# Neural-network predictions for possibly hypothetical materials (not calculations)

Calculations on a neutral Cu vacancy in CuScSnTe3 (space group Pnma) (Cu-rich) with ML-r2SCAN+rVV10 yield a ΔE<sub>f</sub> of 0.02 eV. With ML-r2SCAN, we obtain for a neutral N-site vacancy in HgC<sub>4</sub>N<sub>2</sub>H<sub>14</sub>Br<sub>4</sub> (space group P2<sub>1</sub>/c, #14) (μ_N at the N-rich limit) a ΔE<sub>f</sub> of 2.38 eV. Calculations on a neutral S-site vacancy in PtS<sub>2</sub> (space group P2<sub>1</sub>/c, #14) (μ_S at the S-rich limit) with ML-r2SCAN+rVV10 yield a ΔE<sub>f</sub> of 2.25 eV. Calculations on a neutral O-site vacancy in Ba<sub>2</sub>ZnTi<sub>2</sub>OS<sub>6</sub> (space group P-42<sub>1</sub>m, #113) (μ_O at the O-rich limit) with ML-r2SCAN yield a ΔE<sub>f</sub> of 5.55 eV. Calculations on a neutral S-site vacancy in RbKGeS<sub>3</sub> (space group C2/m, #12) (μ_S at the S-rich limit) with ML-r2SCAN+rVV10 yield a ΔE<sub>f</sub> of 1.53 eV. With ML-r2SCAN, we obtain for a neutral N-site vacancy in Sc<sub>4</sub>Al<sub>3</sub>W<sub>3</sub>N<sub>11</sub> (space group C222<sub>1</sub>, #20) (μ_N at the N-rich limit) a ΔE<sub>f</sub> of 3.35 eV. Calculations on a neutral Cu vacancy in FeCu(CO3)F2 (space group Pbcm) (Cu-rich) with ML-r2SCAN yield a ΔE<sub>f</sub> of 1.39 eV. With ML-PBEsol, we obtain for a neutral Mn vacancy in MnAl (space group Pm-3m) (Mn-rich) a ΔE<sub>f</sub> of 1.19 eV. Calculations on a neutral Sc-site vacancy in Ac<sub>4</sub>Sc<sub>3</sub>Te<sub>8</sub> (space group I4/mmm, #139) (μ_Sc at the Sc-rich limit) with ML-r2SCAN yield a ΔE<sub>f</sub> of 0.07 eV. With ML-r2SCAN+rVV10, we obtain for a neutral In-site vacancy in BiInTe<sub>2</sub> (space group R-3m, #166) (μ_In at the In-rich limit) a ΔE<sub>f</sub> of 0.17 eV. With ML-r2SCAN, we obtain for a neutral As-site vacancy in ordered Sr<sub>1.5</sub>Ca<sub>1.5</sub>Cu<sub>2</sub>As<sub>4</sub>Au<sub>2</sub> (space group P1, #1) (μ_As at the As-rich limit) a ΔE<sub>f</sub> of 1.15 eV. With ML-r2SCAN, we obtain for a neutral Pt-site vacancy in Li<sub>4</sub>Pt<sub>3</sub>Al (space group R32, #155) (μ_Pt at the Pt-rich limit) a ΔE<sub>f</sub> of 1.99 eV. With ML-r2SCAN+rVV10, we obtain for a neutral Mg-site vacancy in ordered Mg<sub>0.75</sub>Zn<sub>0.25</sub>Se (space group P-43m, #215) (μ_Mg at the Mg-rich limit) a ΔE<sub>f</sub> of 5.61 eV. Calculations on a neutral Sc vacancy in Sc4NO3Cl3 (space group P63mc) (Sc-rich) with ML-r2SCAN yield a ΔE<sub>f</sub> of 10.49 eV. Calculations on a neutral Ti-site vacancy in CaHf<sub>2</sub>Ti<sub>6</sub>O<sub>20</sub> (space group P2<sub>1</sub>/c, #14) (μ_Ti at the Ti-rich limit) with ML-r2SCAN yield a ΔE<sub>f</sub> of 12.86 eV. Calculations on a neutral lattice vacancy in La (space group P6<sub>3</sub>/mmc, #194) (μ_La at the La-rich limit) with ML-r2SCAN yield a ΔE<sub>f</sub> of 1.45 eV. With ML-r2SCAN, we obtain for a neutral Sr vacancy in SrLaAg4 (space group Immm) (Sr-rich) a ΔE<sub>f</sub> of 2.45 eV. Calculations on a neutral O vacancy in NiFe(BO3)2 (space group R-3) (O-rich) with ML-r2SCAN+U yield a ΔE<sub>f</sub> of 2.30 eV. Calculations on a neutral Ni-site vacancy in filled beta-Mn-type Mo<sub>3</sub>Ni<sub>2</sub>N (μ_Ni at the Ni-rich limit) with ML-r2SCAN yield a ΔE<sub>f</sub> of 1.96 eV. With ML-r2SCAN, we obtain for a neutral F-site vacancy in Ag<sub>2</sub>PtF<sub>6</sub> (space group P4<sub>2</sub>/mnm, #136) (μ_F at the F-rich limit) a ΔE<sub>f</sub> of 3.08 eV. With ML-r2SCAN, we obtain for a neutral N vacancy in MgAs2N4 (space group R-3) (N-rich) a ΔE<sub>f</sub> of 1.73 eV. With ML-r2SCAN+rVV10, we obtain for a neutral Te-site vacancy in Ru<sub>2</sub>TeO<sub>3</sub> (space group R3, #146) (μ_Te at the Te-rich limit) a ΔE<sub>f</sub> of 2.65 eV. Calculations on a neutral Te vacancy in Bi8Te9 (space group R-3m) (Te-rich) with ML-r2SCAN+rVV10 yield a ΔE<sub>f</sub> of 1.80 eV. With ML-r2SCAN+rVV10, we obtain for a neutral S-site vacancy in Ba<sub>4</sub>YAsS<sub>4</sub> (space group I4/m, #87) (μ_S at the S-rich limit) a ΔE<sub>f</sub> of 4.97 eV. With ML-r2SCAN, we obtain for a neutral Sn-site vacancy in YPd<sub>2</sub>Sn (space group Pmma, #51) (μ_Sn at the Sn-rich limit) a ΔE<sub>f</sub> of 1.78 eV. Calculations on a neutral O-site vacancy in CaRhIO<sub>6</sub> (space group P-31c, #163) (μ_O at the O-rich limit) with ML-r2SCAN yield a ΔE<sub>f</sub> of 2.34 eV. With ML-r2SCAN+rVV10, we obtain for a neutral Te-site vacancy in ZnTe (space group Cmcm, #63) (μ_Te at the Te-rich limit) a ΔE<sub>f</sub> of 1.97 eV. With ML-r2SCAN+rVV10, we obtain for a neutral Sn-site vacancy in CsKHfSnTe<sub>5</sub> (space group Ima2, #46) (μ_Sn at the Sn-rich limit) a ΔE<sub>f</sub> of 1.74 eV. With ML-r2SCAN, we obtain for a neutral N vacancy in C24H28N2 (space group P-1) (N-rich) a ΔE<sub>f</sub> of 2.01 eV. With ML-r2SCAN+rVV10, we obtain for a neutral Mn-site vacancy in MnCrTh<sub>2</sub>S<sub>6</sub> (space group P2<sub>1</sub>/c, #14) (μ_Mn at the Mn-rich limit) a ΔE<sub>f</sub> of 1.60 eV. With ML-r2SCAN+rVV10, we obtain for a neutral N-site vacancy in Li<sub>2</sub>Mg<sub>5</sub>Ti<sub>3</sub>O<sub>5</sub>N<sub>3</sub>F<sub>2</sub> (space group P4mm, #99) (μ_N at the N-rich limit) a ΔE<sub>f</sub> of 4.41 eV. Calculations on a neutral N-site vacancy in Ba<sub>6</sub>Ag<sub>3</sub>N (space group P2<sub>1</sub>/c, #14) (μ_N at the N-rich limit) with ML-r2SCAN yield a ΔE<sub>f</sub> of 1.63 eV.